A fitted model's guesses (not calculations):

ML-r2SCAN gives crystalline AlOs/a-ZrO2, interfacial oxygen 7 nm⁻² (remark: a learned potential made the glass; this method failed a lab check) an eWF of 4.2 eV.
ML-RPBE predicts that the (0001) surface of Pt2Bi3Se (P-3m1) has an adsorption energy of CH3 calculated with the RPBE functional of 1.2 eV.
an ML model of a learned potential predicts that amorphous Si79Al13Ti8 oxynitride with 17% N has a ρ_mass of 2.5 g cm⁻³.
ML-r2SCAN gives CaMg5Ag2 (Immm, no. 71) a plasma frequency of 6.1 eV.